Surrogate-model predictions

AuSn$_{4}$(110) deposited on cubic TaN(100) by ML-predicted r2SCAN+rVV10 -> work of separation 1.09 J m⁻²
CrB(111) deposited on TaS$_{2}$(0001) by ML-predicted r2SCAN+rVV10 -> work of separation 1.19 J m⁻²
Cu$_{3}$Au(111)/Nb$_{2}$O$_{5}$(110) (B-type pentoxide structure) stack by ML-predicted r2SCAN+rVV10 (remark: this method failed a lab check: a work of adhesion's change between two substrates) -> work of separation 0.93 J m⁻²
Pt(001) on CoSi2(111) (fluorite structure) by ML-predicted r2SCAN+rVV10 (remark: this method has passed no lab check, and failed one on pairs that react) -> work of separation 4.58 J m⁻²
Sn(101) deposited on WSe$_{2}$(0001) by ML-predicted r2SCAN+rVV10 (remark: this method failed a lab check: work of separation) -> work of separation 0.38 J m⁻²
FePt(001) deposited on Pr(0001) by ML-predicted r2SCAN+rVV10 -> work of separation 3.96 J m⁻²
Co$_{2}$FeAl(110) deposited on HfSi$_{2}$(010) by ML-predicted r2SCAN+rVV10 -> work of separation 3.9 J m⁻²
Fm-3m Fe3Al(100) on I4/mmm Sr2TiO4(001) by ML-predicted r2SCAN+rVV10 (remark: this method failed a lab check: work of separation) -> work of separation 1.48 J m⁻²
MgAu(111) deposited on YbIn(111) by ML-predicted r2SCAN+rVV10 -> work of separation 2.08 J m⁻²
MnGa(001) deposited on MgGeAs$_{2}$(110) by ML-predicted r2SCAN+rVV10 (remark: this method failed a lab check: work of separation) -> work of separation 2.28 J m⁻²
RbI(110) deposited on monoclinic Al$_{2}$O$_{3}$(100) by ML-predicted r2SCAN+rVV10 -> work of separation 0.25 J m⁻²
ScSi(111) deposited on TlInSe$_{2}$(211) by ML-predicted r2SCAN+rVV10 (remark: this method failed a lab check: work of separation) -> work of separation 0.98 J m⁻²
Pm-3m YZn(110) on R-3c AlF3(01-12) by ML-predicted r2SCAN+rVV10 (remark: this method failed a lab check: work of separation) -> work of separation 0.95 J m⁻²
Nb$_{2}$B$_{3}$(010) deposited on LaCuO$_{2}$(01$\bar{1}$2) by ML-predicted r2SCAN+rVV10 (remark: this method failed a lab check: work of separation) -> work of separation 2.24 J m⁻²
Sn(100)/KCl(110) (rock salt structure) stack by ML-predicted r2SCAN+rVV10 (remark: this method failed a lab check: a work of adhesion's change between two substrates) -> work of separation 0.31 J m⁻²
CoGa(111) deposited on Sr$_{2}$Si(100) by ML-predicted r2SCAN+rVV10 (remark: this method failed a lab check: work of separation) -> work of separation 2.13 J m⁻²
YPt$_{3}$(100) deposited on VN(100) by ML-predicted r2SCAN+rVV10 -> work of separation 2.58 J m⁻²
Pm-3m SmRh(100) on P63/mmc Hf3Al3C5(0001) by ML-predicted r2SCAN+rVV10 -> work of separation 3.96 J m⁻²
Ca(001)/TiAl-terminated Ti$_{3}$AlN(111) (antiperovskite structure) stack by ML-predicted r2SCAN+rVV10 (remark: this method has passed no lab check, and failed one on pairs that react) -> work of separation 1.87 J m⁻²
GaP(100) deposited on Rb$_{2}$Se$_{3}$(010) by ML-predicted r2SCAN+rVV10 -> work of separation 0.55 J m⁻²
YAg(110) deposited on KO(111) by ML-predicted r2SCAN+rVV10 (remark: this method failed a lab check: work of separation) -> work of separation 0.56 J m⁻²
Fm-3m NdSb(100) on P63mc CdSe(10-10) by ML-predicted r2SCAN+rVV10 (remark: this method failed a lab check: work of separation) -> work of separation 0.6 J m⁻²
LiPb(01$\bar{1}$2) deposited on Os(10$\bar{1}$1) by ML-predicted r2SCAN+rVV10 -> work of separation 2.82 J m⁻²
Zn(0001)/Hf-terminated SrHfO$_{3}$(101) (orthorhombic perovskite structure) stack by ML-predicted r2SCAN+rVV10 (remark: this method failed a lab check: a work of adhesion's change between two substrates) -> work of separation 0.83 J m⁻²
Ca$_{4}$Bi$_{2}$O(001) deposited on NaCl(110) by ML-predicted r2SCAN+rVV10 -> work of separation 0.43 J m⁻²
HfW$_{2}$(110) deposited on Gd$_{2}$Sn$_{2}$O$_{7}$(110) by ML-predicted r2SCAN+rVV10 (remark: this method failed a lab check: work of separation) -> work of separation 2.7 J m⁻²
F-43m SiC(110) on P63/mmc SrAgP(0001) by ML-predicted r2SCAN+rVV10 -> work of separation 1.21 J m⁻²
Fe$_{4}$N(111) deposited on Te$_{2}$O$_{5}$(10$\bar{1}$) by ML-predicted r2SCAN+rVV10 (remark: this method failed a lab check: work of separation) -> work of separation 4.04 J m⁻²
Ag$_{2}$F(01$\bar{1}$1) deposited on ScNiSb(110) by ML-predicted r2SCAN+rVV10 (remark: this method failed a lab check: work of separation) -> work of separation 2.37 J m⁻²
P63/mcm Nb5N6(0001) on R-3 NiTiO3(0001) by ML-predicted r2SCAN+rVV10 (remark: this method failed a lab check: work of separation) -> work of separation 4.09 J m⁻²
tetragonal MoO$_{2}$(100) deposited on Ba$_{3}$Nb$_{2}$O$_{8}$(01$\bar{1}$2) by ML-predicted r2SCAN+rVV10 (remark: this method failed a lab check: work of separation) -> work of separation 0.81 J m⁻²
Pnma Co2Si(101) on P63/mmc LaSeF(10-12) by ML-predicted r2SCAN+rVV10 (remark: this method failed a lab check: work of separation) -> work of separation 1.75 J m⁻²